Within an ML model of a dielectric-dependent hybrid+SOC, the junction between bismuth scandate and Sr0.5Pb0.5Hf0.5Ti0.5O3, coherently strained to (001)-oriented BiAl0.5Lu0.5O3 (remark: this method failed a lab check) is found to have a conduction band discontinuity ΔEc (positive if higher in Sr0.5Pb0.5Hf0.5Ti0.5O3) of -0.18 eV.

Within an ML model of a dielectric-dependent hybrid+SOC, the junction between lead titanate and K0.5Na0.5TaO3, coherently strained to (001)-oriented LaScO3 (remark: this method failed a lab check) is found to have a conduction band discontinuity ΔEc (positive if higher in K0.5Na0.5TaO3) of 0.34 eV.

the junction between lanthanum scandate and Sr0.5Pb0.5HfO3, coherently strained to (001)-oriented NaTaO3 was studied in an ML model of a dielectric-dependent hybrid+SOC (remark: this method failed a lab check), where its conduction band discontinuity ΔEc (positive if higher in Sr0.5Pb0.5HfO3) equals -1.68 eV.

Ba0.5Ca0.5Zr0.5Hf0.5O3/Ba0.5Ca0.5Sn0.75Ti0.25O3 on YScO3(001) was studied in an ML model of a dielectric-dependent hybrid+SOC (remark: this method failed a lab check), where its conduction band discontinuity ΔEc (positive if higher in Ba0.5Ca0.5Sn0.75Ti0.25O3) equals -0.74 eV.

Within an ML model of a dielectric-dependent hybrid+SOC, the junction between β-AlIn0.25Ga0.75O3 and β-Al0.5In0.25Ga1.25O3, coherently strained to (010)-oriented β-Al0.5Ga1.5O3 (remark: this method failed a lab check) is found to have a conduction band discontinuity ΔEc (positive if higher in β-Al0.5In0.25Ga1.25O3) of -0.41 eV.

the junction between β-(Al0.625Ga0.375)2O3 and β-(Al0.75In0.25)2O3, coherently strained to (010)-oriented β-Al1.25Ga0.75O3 was studied in an ML model of a dielectric-dependent hybrid+SOC (remark: this method failed a lab check), where its conduction band discontinuity ΔEc (positive if higher in β-Al1.5In0.5O3) equals -0.66 eV.

the junction between β-AlIn0.5Ga0.5O3 and β-(Al0.75Ga0.25)2O3, coherently strained to (−201)-oriented β-Al0.5In0.25Ga1.25O3 was studied in an ML model of a dielectric-dependent hybrid+SOC (remark: this method failed a lab check), where its conduction band discontinuity ΔEc (positive if higher in β-Al1.5Ga0.5O3) equals 0.84 eV.

the junction between calcium stannate and SrHf0.5Ge0.5O3, coherently strained to (001)-oriented K0.5Ag0.5Ta0.25Nb0.75O3 was studied in an ML model of a dielectric-dependent hybrid+SOC (remark: this method failed a lab check), where its conduction band discontinuity ΔEc (positive if higher in SrHf0.5Ge0.5O3) equals 2.38 eV.

Within an ML model of a dielectric-dependent hybrid+SOC, SrSn0.75Ti0.25O3/CaSnO3 on Sr0.5Pb0.5ZrO3(001) (remark: this method failed a lab check) is found to have a conduction band discontinuity ΔEc (positive if higher in CaSnO3) of -0.83 eV.

Within an ML model of a dielectric-dependent hybrid+SOC, the junction between PbZr0.25Sn0.75O3 and lead metastannate, coherently strained to (001)-oriented KNbO3 (remark: this method failed a lab check) is found to have a conduction band discontinuity ΔEc (positive if higher in PbSnO3) of -0.26 eV.

Within an ML model of a dielectric-dependent hybrid+SOC, the junction between β-Al1.25In0.25Ga0.5O3 and β-(Al0.75Ga0.25)2O3, coherently strained to (−201)-oriented β-Ga2O3 (remark: this method failed a lab check) is found to have a conduction band discontinuity ΔEc (positive if higher in β-Al1.5Ga0.5O3) of 0.41 eV.

Within an ML model of a dielectric-dependent hybrid+SOC, the junction between β-Ga2O3 and β-AlGaO3, coherently strained to (001)-oriented β-In0.25Ga1.75O3 (remark: this method failed a lab check) is found to have a conduction band discontinuity ΔEc (positive if higher in β-AlGaO3) of 0.85 eV.

Within an ML model of a dielectric-dependent hybrid+SOC, the junction between β-Al0.75In0.5Ga0.75O3 and β-(In0.125Ga0.875)2O3, coherently strained to (010)-oriented β-Al0.25Ga1.75O3 (remark: this method failed a lab check) is found to have a conduction band discontinuity ΔEc (positive if higher in β-In0.25Ga1.75O3) of -0.18 eV.

Within an ML model of a dielectric-dependent hybrid+SOC, the junction between Ba0.5Pb0.5TiO3 and KTa0.5Sb0.5O3, coherently strained to (001)-oriented YSc0.25In0.75O3 (remark: this method failed a lab check) is found to have a conduction band discontinuity ΔEc (positive if higher in KTa0.5Sb0.5O3) of 1.07 eV.

Within an ML model of a dielectric-dependent hybrid+SOC, the junction between K0.5Na0.5TaO3 and Sr0.5Pb0.5TiO3, coherently strained to (001)-oriented KTaO3 (remark: this method failed a lab check) is found to have a conduction band discontinuity ΔEc (positive if higher in Sr0.5Pb0.5TiO3) of -0.16 eV.

Within an ML model of a dielectric-dependent hybrid+SOC, the junction between β-Al0.5In0.25Ga1.25O3 and β-Al0.75In0.25GaO3, coherently strained to (−201)-oriented β-Al0.75Ga1.25O3 (remark: this method failed a lab check) is found to have a conduction band discontinuity ΔEc (positive if higher in β-Al0.75In0.25GaO3) of 0.26 eV.

the junction between β-Al1.25In0.5Ga0.25O3 and β-Ga2O3, coherently strained to (−201)-oriented β-Al0.5In0.25Ga1.25O3 was studied in an ML model of a dielectric-dependent hybrid+SOC (remark: this method failed a lab check), where its conduction band discontinuity ΔEc (positive if higher in β-Ga2O3) equals -0.67 eV.

Within an ML model of a dielectric-dependent hybrid+SOC, SrTiO3/BaZr0.5Ti0.5O3 on Ba0.5Sr0.5TiO3(001) (remark: this method failed a lab check) is found to have a conduction band discontinuity ΔEc (positive if higher in BaZr0.5Ti0.5O3) of 0.35 eV.

Within an ML model of a dielectric-dependent hybrid+SOC, the junction between CaHf0.25Sn0.75O3 and potassium niobate, coherently strained to (001)-oriented SrHf0.5Ge0.5O3 (remark: this method failed a lab check) is found to have a conduction band discontinuity ΔEc (positive if higher in KNbO3) of -2.03 eV.

CaSnO3/Ba0.5Pb0.5Zr0.5Sn0.5O3 on BaSnO3(001) was studied in an ML model of a dielectric-dependent hybrid+SOC (remark: this method failed a lab check), where its conduction band discontinuity ΔEc (positive if higher in Ba0.5Pb0.5Zr0.5Sn0.5O3) equals 1.18 eV.

Within an ML model of a dielectric-dependent hybrid+SOC, the junction between LaGa0.25Sc0.75O3 and SrZr0.75Hf0.25O3, coherently strained to (001)-oriented BaSnO3 (remark: this method failed a lab check) is found to have a conduction band discontinuity ΔEc (positive if higher in SrZr0.75Hf0.25O3) of -0.69 eV.

Ba0.5Pb0.5TiO3/CaZrO3 on SrTiO3(001) was studied in an ML model of a dielectric-dependent hybrid+SOC (remark: this method failed a lab check), where its conduction band discontinuity ΔEc (positive if higher in CaZrO3) equals 2.32 eV.

Within an ML model of a dielectric-dependent hybrid+SOC, SrZr0.75Hf0.25O3/KNbO3 on Sr0.5Pb0.5HfO3(001) (remark: this method failed a lab check) is found to have a conduction band discontinuity ΔEc (positive if higher in KNbO3) of -2.60 eV.

SrZrO3/AgNbO3 on SrHf0.5Sn0.5O3(001) was studied in an ML model of a dielectric-dependent hybrid+SOC (remark: this method failed a lab check), where its conduction band discontinuity ΔEc (positive if higher in AgNbO3) equals -2.42 eV.